Output of a DFT surrogate.

Formula & Functional & Remark & Conduction band offset E$_{c}$(Al$_{0.5625}$Ga$_{0.4375}$As$_{0.3125}$Sb$_{0.6875}$) − E$_{c}$(GaAs) [eV] \\
\hline
interface of gallium arsenide with Al$_{0.5625}$Ga$_{0.4375}$As$_{0.3125}$Sb$_{0.6875}$ (substrate: InP(001)) & ML-HSE06 + SOC & this method failed a lab check & 0.8 \\